Machine-learning estimates, not calculations

ML-estimated HSE06 predicts that a Na atom at an interstitial site next to an extra, interstitial Na atom in β-Si3N4 (remark: shallow levels aren't counted) has a 0/-2 level relative to the VBM of 5.55 eV.

ML-predicted HSE06 predicts that As replacing a Ge atom next to an extra, interstitial Be atom in rutile GeO2 (remark: shallow levels aren't counted) has a thermodynamic charge transition level (+3/+1) from the valence band of 2.3 eV.

ML-HSE06 predicts that Be on Hf's site next to Sc on Hf's site in polar orthorhombic HfO2 (remark: shallow levels aren't counted) has a ε(-1/-3) above the valence band maximum of 1.83 eV.

ML-HSE06 predicts that the Mg_Sn-C_i pair in rutile SnO2 in P42/mnm (remark: shallow levels aren't counted) has a E(+2/0) − E_VBM of 2.72 eV.